* Mg3TiAu4 in P4/mmm: ML-DFT-PBEsol resistivity at 300 K 17.2 μΩ cm
* Li2AgN in P4/nmm: ML-DFT-PBEsol resistivity at 300 K 19.7 μΩ cm
* Sr2PtGe in P21/m: ML-DFT (r2SCAN) resistivity at 300 K 70 μΩ cm
* CaNi2Cu2Si in Cmmm: ML-DFT (r2SCAN) resistivity at 300 K 12.2 μΩ cm
* Al5Si in Cmmm: ML-DFT (r2SCAN) resistivity at 300 K 4.7 μΩ cm
* Sc2SiS in R-3m: ML-PBEsol + spin-orbit coupling resistivity at 300 K 22.8 μΩ cm
* Ti4MgB2 in Cmcm: ML-DFT (r2SCAN) resistivity at 300 K 51 μΩ cm
* Sc4BN2 in Cmcm: ML-DFT (r2SCAN) resistivity at 300 K 59 μΩ cm
* HfNiGa2 in Cmcm: ML-DFT (r2SCAN) resistivity at 300 K 25.4 μΩ cm
* LaRhPt in Imma: ML-PBEsol + spin-orbit coupling resistivity at 300 K 40.9 μΩ cm
* YAlI in P-3m1: ML-PBEsol + spin-orbit coupling resistivity at 300 K 84 μΩ cm
* V5HfTe3 in P63/mcm: ML-PBEsol + spin-orbit coupling resistivity at 300 K 155 μΩ cm
* Sr6PdP in C2/m: ML-PBEsol + spin-orbit coupling resistivity at 300 K 47 μΩ cm
* HfTaBeB5 in I4/mmm: ML-DFT-PBEsol resistivity at 300 K 8.3 μΩ cm
* Ni6Si2P in P-62m: ML-DFT (r2SCAN) resistivity at 300 K 18.1 μΩ cm
* Hf2SN in P63/mmc: ML-DFT (r2SCAN) resistivity at 300 K 30.6 μΩ cm
* Ge3MoN3 in P-1: ML-DFT (r2SCAN) resistivity at 300 K 35.2 μΩ cm
* Co8Ni9Ir2 in Cmcm: ML-DFT-PBEsol resistivity at 300 K 8.8 μΩ cm
* ordered Hf0.75Ti0.25Pt in Pm: ML-DFT-PBEsol resistivity at 300 K 51 μΩ cm
* YLa in R-3m: ML-DFT (r2SCAN) resistivity at 300 K 69 μΩ cm
* Y5Sn8Ge5 in Cmce: ML-DFT (r2SCAN) resistivity at 300 K 41.3 μΩ cm
* NbW4 in C2/m: ML-DFT (r2SCAN) resistivity at 300 K 4.55 μΩ cm
* Zr2InC in R-3m: ML-DFT (r2SCAN) resistivity at 300 K 16.1 μΩ cm
* TaAl in Cmcm: ML-DFT (r2SCAN) resistivity at 300 K 19.7 μΩ cm
* Zr4Ta2P5Se12 in R-3m: ML-DFT-PBEsol resistivity at 300 K 96 μΩ cm
* MgAl2Pb2O4 in Cc: ML-DFT (r2SCAN) resistivity at 300 K 23.9 μΩ cm
* Zr6GeBi2 in P-62m: ML-DFT (r2SCAN) resistivity at 300 K 65 μΩ cm
* SrPdSn3 in I4mm: ML-DFT (r2SCAN) resistivity at 300 K 23.0 μΩ cm
* Ta3Mn4Al in P4/mmm: ML-DFT (r2SCAN) resistivity at 300 K 32.6 μΩ cm
* BiTeSe4 in Im-3m: ML-PBEsol + spin-orbit coupling resistivity at 300 K 75 μΩ cm
* La3Ti2B8N in P-6m2: ML-DFT (r2SCAN) resistivity at 300 K 34.1 μΩ cm
* Sr4MnCo4Si7Rh4 in Cccm: ML-DFT (r2SCAN) resistivity at 300 K 35.6 μΩ cm